Within ML-HSE06 hybrid DFT, N on O's site in Sr2CuGaO3S [P4/nmm] (remark: further charges may be stable) is found to have an acceptor level (0/-) above E$_v$ of 0.5 eV.
Within ML-r2SCAN with HSE06 band edges, $\mathrm{La_{Sr}}$ in BiLaSrBaO$_6$ [Pc] (remark: further charges may be stable) is found to have an acceptor level (0/-) above E$_v$ of 3.2 eV.
$\mathrm{Mo_{As}}$ in In$_2$AgAsS$_2$ [I$\bar{4}$m2] was studied in ML-r2SCAN+rVV10 with HSE06 band edges (remark: further charges may be stable), where its acceptor level (0/-) above E$_v$ equals 0.9 eV.
N on S's site in In2GeS4 [Pnma] was studied in ML-r2SCAN with HSE06 band edges (remark: further charges may be stable), where its acceptor level (0/-) above E$_v$ equals 0.3 eV.
Within ML-r2SCAN with HSE06 band edges, $\mathrm{S_{N}}$ in Ba$_2$N$_2$S [C2/c] (remark: further charges may be stable) is found to have an acceptor level (0/-) above E$_v$ of 0.9 eV.
$\mathrm{Sr_{Ag}}$ in Ag$_2$VRbSe$_3$S [Ama2] was studied in ML-r2SCAN with HSE06 band edges (remark: further charges may be stable), where its acceptor level (0/-) above E$_v$ equals 1.5 eV.
Within ML-HSE06 hybrid DFT, $\mathrm{N_{O}}$ in Mg$_4$Sb$_2$O [I4/mmm] (remark: further charges may be stable) is found to have an acceptor level (0/-) above E$_v$ of 0.0 eV.
Within ML-r2SCAN with HSE06 band edges, $\mathrm{Zn_{Fe}}$ in bixbyite-type diiron trioxide (remark: further charges may be stable) is found to have an acceptor level (0/-) above E$_v$ of 0.8 eV.
$\mathrm{N_{O}}$ in Rb$_2$Bi$_2$Se$_3$O$_9$F$_2$ [Cm] was studied in ML-r2SCAN with HSE06 band edges (remark: further charges may be stable), where its acceptor level (0/-) above E$_v$ equals 1.5 eV.
Within ML-DD-RSH-CAM, $\mathrm{Li_{Zn}}$ in zinc(II) carbonate [R$\bar{3}$c] (remark: further charges may be stable) is found to have an acceptor level (0/-) above E$_v$ of 1.7 eV.
$\mathrm{Mg_{Al}}$ in aluminium nitride [P6$_3$mc] was studied in ML-r2SCAN with HSE06 band edges (remark: further charges may be stable), where its acceptor level (0/-) above E$_v$ equals 1.0 eV.
Within ML-r2SCAN+rVV10 with HSE06 band edges, $\mathrm{V_{As}}$ in CuSrAsSe$_3$ [P2$_1$/m] (remark: further charges may be stable) is found to have an acceptor level (0/-) above E$_v$ of 0.0 eV.
Within ML-HSE06 hybrid DFT, $\mathrm{Li_{Zn}}$ in GaZnAsS [R3m] (remark: further charges may be stable) is found to have an acceptor level (0/-) above E$_v$ of 0.0 eV.
Within ML-r2SCAN with HSE06 band edges, $\mathrm{Au_{Ca}}$ in anhydrous calcium sulfate [I4$_1$/a] (remark: further charges may be stable) is found to have an acceptor level (0/-) above E$_v$ of 3.1 eV.
$\mathrm{V_{O}}$ in titanium orthosilicate [F$\bar{4}$3m] was studied in ML-HSE06 hybrid DFT (remark: further charges may be stable), where its acceptor level (0/-) above E$_v$ equals 5.4 eV.
Within ML-r2SCAN+rVV10 with HSE06 band edges, Cr on Te's site in P2Te2S [R-3m] (remark: further charges may be stable) is found to have an acceptor level (0/-) above E$_v$ of 0.2 eV.
$\mathrm{Fe_{S}}$ in tungsten(IV) sulfide [P6$_3$/mmc] was studied in ML-DD-RSH-CAM (remark: further charges may be stable), where its acceptor level (0/-) above E$_v$ equals 0.9 eV.
$\mathrm{V_{Al}}$ in Al$_2$ZnGeN$_4$ [Pc] was studied in ML-r2SCAN with HSE06 band edges (remark: further charges may be stable), where its acceptor level (0/-) above E$_v$ equals 1.9 eV.
Cd vacancy in Ag2CdSnTe4 [P63mc] was studied in ML-r2SCAN+rVV10 with HSE06 band edges (remark: further charges may be stable), where its acceptor level (0/-) above E$_v$ equals 0.1 eV.
$\mathrm{Br_{Te}}$ in Zn$_2$MgTe$_3$ [Cc] was studied in ML-r2SCAN+rVV10 with HSE06 band edges (remark: further charges may be stable), where its acceptor level (0/-) above E$_v$ equals 2.3 eV.
Within ML-r2SCAN with HSE06 band edges, S vacancy in Cu3P4S3Br3 [Pnma] (remark: further charges may be stable) is found to have an acceptor level (0/-) above E$_v$ of 2.1 eV.
$\mathrm{Mo_{Sc}}$ in AgScS$_2$ [P$\bar{4}$2$_1$m] was studied in ML-DD-RSH-CAM (remark: further charges may be stable), where its acceptor level (0/-) above E$_v$ equals 1.6 eV.
Within ML-DD-RSH-CAM, Ba on C's site in C3H7BaN3O3S3 [P21/c] (remark: further charges may be stable) is found to have an acceptor level (0/-) above E$_v$ of 3.2 eV.
$\mathrm{V_{O}}$ in MnRbCs$_2$O$_4$ [Imm2] was studied in ML-r2SCAN with HSE06 band edges (remark: further charges may be stable), where its acceptor level (0/-) above E$_v$ equals 3.3 eV.